Machine-learning estimates, not calculations

surrogate HSE06 predicts that the 0 state of interstitial Si atoms in TiO2 (space group P42/mnm) (rutile) has a migration enthalpy of 1.11 eV.

ML-HSE06 predicts that Fe(Zr) diffusing via V(Zr) [0] in ZrO2 (monoclinic) has a rate-limiting migration barrier of 3.1 eV.